cadmium magnesium selenide CdMgSe₂ [P-4m2, no. 115], nitrogen substituting for selenium (N(Se))
functional: ML-HSE06
remark: further charges may be stable
transition level above valence band (0/-1): 0.5 eV

lead sulfide (110)/dicalcium silicate (110) interface
functional: ML-r2SCAN+rVV10
remark: this method failed a lab check
work of separation: 0.9 J/m²

Nb4FeCu [P4/mmm]
functional: ML-LDA
bulk modulus: 202 GPa

NbV₃ intermetallic [Immm, no. 71], neutral vanadium vacancy defect (Va(V)), at the V-rich extreme
functional: ML-r²SCAN
formation energy: 2.5 eV

3C-SiC (100)/potassium interface
functional: ML-r2SCAN with HSE06 band edges
remark: this method failed a lab check
electron barrier: 0.8 eV

Ba₃OS₂ [Immm, no. 71]
functional: ML-r2SCAN+rVV10
remark: without LO-TO splitting
highest zone-center phonon frequency: 287 cm-1

AsSbTe glass (atomic ratio As:Sb:Te = 36:16:48)
functional: ML-r2SCAN+rVV10
remark: a learned potential made the glass
density: 5.5 g/cm³

Pd₄Ag₃Zn intermetallic [I4/mmm, no. 139], (111) surface plane
functional: ML-r²SCAN
adsorption energy of H2O by r2SCAN: -0.4 eV